Estimated by a model fitted to DFT

* gallium nitride (GaN), migration of the Ti interstitial, q = +4: estimated r²SCAN migration barrier 1.75 eV
* rutile TiO2, migration of the Cr interstitial, q = +2: ML-estimated r²SCAN migration barrier 1.19 eV
* gallium arsenide (GaAs), migration of the W interstitial, q = +2: ML-r²SCAN migration barrier 1.26 eV
* tetragonal SnO, migration of the Cr interstitial, q = +3: ML-predicted HSE06 migration barrier 0.97 eV
* Y3Al5O12 (space group Ia-3d), As migration by the interstitial mechanism, garnet, charge +5: estimated r²SCAN migration barrier 1.73 eV
* wurtzite BeO, migration of the N interstitial, q = +3: ML-estimated r²SCAN migration barrier 2.31 eV
* Ge (space group Fd-3m), Si migration by the interstitial mechanism, diamond-cubic, charge +1: ML-r²SCAN migration barrier 0.69 eV
* α-quartz SiO2, migration of the Sb interstitial, q = +5: surrogate r²SCAN migration barrier 1.47 eV
* indium phosphide (InP), migration of the Pt interstitial, q = +2: ML-r²SCAN migration barrier 1.07 eV
* WC-type TaN, diffusion of N-site Sc via N vacancies: estimated r²SCAN migration barrier 4.63 eV
* In2O3 (space group Ia-3), Zr migration by the interstitial mechanism, bixbyite, charge +2: surrogate r²SCAN migration barrier 1.89 eV
* ZnS (space group F-43m), Ta migration by the vacancy mechanism, zinc-blende, on Zn's site, paired with a vacancy of Zn, charge -2: surrogate HSE06 migration barrier 1.63 eV